Approximate values: calculated results with some random noise added.

Question: For the In0.5Ga0.5As/InP(001) interface, what is the valence-band offset (In0.5Ga0.5As minus InP) in approximate r²SCAN? Answer: about 0.22 eV.
Question: For the interface between the Si0.75Ge0.25 film and the Si(110) substrate (remark: the alloy is an ordered stand-in), what is the valence-band offset (Si0.75Ge0.25 minus Si) in approximate r²SCAN? Answer: about 0.23 eV.
In the case of the AlAs/GaAs(001) interface, the valence-band offset (AlAs minus GaAs) from approximate r²SCAN is -0.69 eV.
Checked the approximate HSE valence-band offset (Ge minus Si) for the junction formed by a layer of Ge on (001)-oriented Si and got 0.92 eV.
The approximate r²SCAN number for the valence-band offset (Ge minus Si) of the junction formed by a layer of Ge on (110)-oriented Si is about 1.05 eV.
For the valence-band offset (In0.5Ga0.5As minus InP) for the interface of In0.5Ga0.5As on InP(001), the approximate HSE value is 0.3 eV.
For a system consisting of the interface of In0.5Al0.5P on In0.5Ga0.5P(001), the approximate r²SCAN valence-band offset (In0.5Al0.5P minus In0.5Ga0.5P) is about -0.08 eV.
This section concerns the interface of Si on Si0.75Ge0.25(001) (remark: the alloy is an ordered stand-in), whose valence-band offset (Si minus Si0.75Ge0.25) in approximate r²SCAN is 0.02 eV.
With approximate r²SCAN, the valence-band offset (In0.5Ga0.5As minus InP) for the In0.5Ga0.5As/InP(001) interface is about 0.24 eV.
The short answer is that the approximate r²SCAN valence-band offset (Ge minus Si) for the interface of Ge on Si(001) is 0.8 eV.
For the valence-band offset (Si0.5Ge0.5 minus Si) of the interface between the Si0.5Ge0.5 film and the Si(111) substrate (remark: the alloy is an ordered stand-in), approximate r²SCAN yields about 0.33 eV.
We report the approximate r²SCAN valence-band offset (In0.5Al0.5As minus In0.5Ga0.5As) for the In0.5Al0.5As/In0.5Ga0.5As(001) interface as -0.3 eV.
Here the valence-band offset (Si0.5Ge0.5 minus Ge) for the interface of Si0.5Ge0.5 on Ge(001) (remark: the alloy is an ordered stand-in) is given by approximate HSE as about -0.1 eV.
In approximate r²SCAN, the valence-band offset (Al0.25Ga0.75As minus GaAs) associated with the Al0.25Ga0.75As/GaAs(001) interface is about -0.20 eV.
[approximate r²SCAN] The valence-band offset (In0.5Al0.5As minus InP) for the In0.5Al0.5As/InP(001) interface is 0.12 eV.
